Estimates for ideal, clean interfaces

With surrogate r2SCAN+rVV10, we obtain for TaSb2(20-1)/BaPd(010) a work of separation W_sep of 1.31 J m-2. With surrogate r2SCAN+rVV10, we obtain for Ag2BaGeS4(001)/MgO(100) a work of separation W_sep of 0.44 J m-2. Calculations on ZrNi3(10-10)/V(100) with surrogate r2SCAN+rVV10 yield a work of separation W_sep of 4.59 J m-2. Calculations on Cu3Au(100)/Li3NbO4(100) with surrogate r2SCAN+rVV10 (remark: this method failed a lab check: work of separation) yield a work of separation W_sep of 0.79 J m-2. With surrogate r2SCAN+rVV10, we obtain for LiPd(10-10)/Zr(0001) a work of separation W_sep of 3.99 J m-2. Calculations on fcc Co(111)/FeRh(110) with surrogate r2SCAN+rVV10 yield a work of separation W_sep of 4.78 J m-2. Calculations on P3121 Te(10-10) on P212121 Ag2SiO3(011) with surrogate r2SCAN+rVV10 yield a work of separation W_sep of 0.93 J m-2. With surrogate r2SCAN+rVV10, we obtain for CuAl2-type W2B(101) with a La(111) overlayer (remark: this method has passed no lab check, and failed one on pairs that react) a work of separation W_sep of 3.39 J m-2. Calculations on TiH2(101)/Pd(100) with surrogate r2SCAN+rVV10 yield a work of separation W_sep of 3.8 J m-2. Calculations on Na(110) on Ta-ended Ta2AlC(0001) (211 MAX structure) with surrogate r2SCAN+rVV10 (remark: this method has passed no lab check, and failed one on pairs that react) yield a work of separation W_sep of 1.48 J m-2. Calculations on Ir4Si5(001)/Zn2SnO4(101) [spinel (111)] with surrogate r2SCAN+rVV10 (remark: this method failed a lab check: work of separation) yield a work of separation W_sep of 2.26 J m-2. Calculations on CoPt(101)/Ru5Si3(010) with surrogate r2SCAN+rVV10 yield a work of separation W_sep of 3.78 J m-2. Calculations on SnO2(100)/KPrTe2(10-14) with surrogate r2SCAN+rVV10 yield a work of separation W_sep of 0.96 J m-2. Calculations on I4/mcm Co2B(101) on Fm-3m NaCl(100) with surrogate r2SCAN+rVV10 (remark: this method failed a lab check: work of separation) yield a work of separation W_sep of 0.8 J m-2. With surrogate r2SCAN+rVV10, we obtain for cubic TaN(100)/YScO3(001) (remark: this method failed a lab check: work of separation) a work of separation W_sep of 2.47 J m-2. Calculations on Fm-3m Cu(111) on Pm-3n Nb3Ge(100) with surrogate r2SCAN+rVV10 yield a work of separation W_sep of 3.3 J m-2.